Estimated by a model fitted to DFT

tetragonal Ti5Se4 (110)/hexagonal Re (10-10)
functional: surrogate r2SCAN+rVV10
work of separation: 2.22 J m⁻²

hexagonal SrAg5 (0001)/trigonal NiTe2 (0001)
functional: surrogate r2SCAN+rVV10
work of separation: 1.29 J m⁻²